Approximate values from a learned model for possibly hypothetical materials (not first-principles results).

* Y$_{3}$Al$_{5}$O$_{12}$ [Ia$\bar{3}$d, No. 230], lanthanum on the yttrium site: ML-DD-RSH-CAM (remark: further charges may be stable) acceptor ionization energy (0/−1) 7.34 eV
* CdS(000$\bar{1}$) covered by TiGe$_{2}$: ML-r²SCAN areal energy density of the interface 0.27 J m-2
* MnIrBr6 [C2, No. 5]: ML-r²SCAN+D4 E$_{form}$ -0.66 eV atom⁻¹
* Ba$_{3}$TeTiS$_{6}$ [R$\bar{3}$c, No. 167]: ML-HSE estimated band gap 1.28 eV